Surrogate-model predictions

When body-centered cubic W(111) on cubic CuCl(110) is calculated with ML-predicted r2SCAN+rVV10 (remark: this method failed a lab check: work of separation), the work of separation is 2.62 J/m².